Surrogate-model predictions

At the surrogate r²SCAN+rVV10 level, Ti<sub>2</sub>C(111) covered by RuAl(100) shows a work of interfacial separation of 6.03 J/m2.

At the surrogate r²SCAN+rVV10 level, CoGa(111) covered by TbHg(111) shows a work of interfacial separation of 3.33 J/m2.

At the surrogate r²SCAN+rVV10 level, Pt<sub>3</sub>Sn(111) on top of YOF(0001) (rhombohedral oxyfluoride type) (remark: this method failed a lab check: a work of adhesion's change between two substrates) shows a work of separation (WoS) of 0.45 J/m2.

At the surrogate r²SCAN+rVV10 level, P21/m TaSe3(10-1) on I41/amd Sn(110) shows a work of interfacial separation of 0.36 J/m2.